- La2YMgSc2CoCu2 (space group #123): ML-r2SCAN imaginary part of the interband dielectric function at 3 eV 10
- intermetallic MgRh6Sn4 (space group #187): ML-r2SCAN imaginary part of the interband dielectric function at 3 eV 11
- intermetallic CaScTaIr2 (space group #119): ML-r2SCAN imaginary part of the interband dielectric function at 3 eV 10
- intermetallic Ca3Mg3Co2Cu (space group #189): ML-r2SCAN imaginary part of the interband dielectric function at 3 eV 7.5
- Gd2HfCoIrRh6 (space group #194): ML-r2SCAN imaginary part of the interband dielectric function at 3 eV 18
- Nb6Zn3Fe6Ni3N7 (space group #156): ML-r2SCAN imaginary part of the interband dielectric function at 3 eV 17
- Y2TiPt (space group P4/mmm): ML-r2SCAN imaginary part of the interband dielectric function at 3 eV 9
- Ca8Au2N3 (space group C2/m): ML-r2SCAN imaginary part of the interband dielectric function at 3 eV 5.4
- ZnBi2Sn (space group Cmcm): ML-r2SCAN imaginary part of the interband dielectric function at 3 eV 14
- intermetallic SrHfSn6 (space group #123): ML-r2SCAN imaginary part of the interband dielectric function at 3 eV 14
- Mn2Pd3Cu2 (space group C2/m): ML-r2SCAN imaginary part of the interband dielectric function at 3 eV 14
- CaLuGe (calcium lutetium germanide) (space group #139): ML-r2SCAN imaginary part of the interband dielectric function at 3 eV 11
- Ca5Y9GeSb13 (space group #63): ML-r2SCAN+rVV10 imaginary part of the interband dielectric function at 3 eV 11
- YMg2As2 (space group P-3m1): ML-r2SCAN imaginary part of the interband dielectric function at 3 eV 9
- intermetallic Ta2NbRh (space group #40): ML-r2SCAN imaginary part of the interband dielectric function at 3 eV 18
- InNiCuAs2 (indium nickel copper arsenide) (space group #119): ML-r2SCAN imaginary part of the interband dielectric function at 3 eV 12